A machine-learned model estimated all of the following values to approximate the stated functional; they are not calculations or measurements. Some random noise has been added.

The estimated HSE value of the binding energy E$_{b}$ (neutral defects, energy cost of separating the pair) for Ag on Ge's site next to interstitial Zr in zinc-blende SiGe (F-43m, an ordered alloy) is 1.9 eV.
Here the work of separation (relaxed separated slabs minus the joined interface, per unit area, with the impurity on its preferred side) for a layer of Al3Sc (111) on a substrate of WSi2 (001) with boron at a dose of 7.3e14 cm^-2 sandwiched between them (remark: not checked against measurements) is given by estimated r²SCAN as about 2.0 J/m^2.
For hydrogen at an interstitial site at the interface between RuO2 and Si (001) (remark: an idealized interface), we find the estimated r²SCAN segregation energy per atom (most stable interface position minus a position inside the semiconductor) to be about -1.5 eV.
Our estimated HSE estimate of the binding energy of the complex (neutral defects, positive = bound) for a Ni-on-Al substitution adjacent to an interstitial Cr atom (Ni$_{\mathrm{Al}}$–Cr$_{\mathrm{i}}$) in corundum (aluminium oxide) is about 3.2 eV.
In the estimated HSE description of a single boron interstitial added to a single SeV defect in diamond cubic Si (Fd-3m), the attachment energy (one extra neutral interstitial joining a neutral cluster, positive if bound) is 5.69 eV.
The segregation energy per dopant atom for an extra oxygen atom between lattice sites located at the Ge (001)/a-SiO2 boundary (remark: an idealized interface; a learned potential made the glass), according to estimated r²SCAN, is -0.3 eV.
For IrO2 (110) coated with Ir (001), with 12.5 carbon atoms per square nanometre at the boundary (remark: this method has passed no lab check, and failed one on pairs that react), the relaxed work of separation expected from estimated r²SCAN+rVV10 is 2.9 J/m^2.
